Estimated by a model fitted to DFT

Within ML-predicted r²SCAN+rVV10, I41md NbP(001) on P21/m TaS3(10-2) is found to have a separation work of 2.76 J/m².

a FeRh (110)/K3AuO (110) stack was studied in ML-predicted r²SCAN+rVV10 (remark: this method failed a lab check: work of separation), where its separation work equals 1.67 J/m².